Crystal & Symmetry & Case & Method & Remark & Result \\
\hline
orthorhombic ZnS & No. 63 & (010) slab, from the bulk band edges & ML-r2SCAN+rVV10 & - & IP 6.04 eV \\
LaSbTe3 & P3m1 & Sb on Te's site & ML-r2SCAN+rVV10 with HSE06 band edges & further charges may be stable & (0/-) charge transition level above the VBM 0.00 eV \\